Machine-learning estimates, not calculations

surrogate r2SCAN run on anatase TiO2, Cu_i^+3 finished: diffusion barrier = 1.12 eV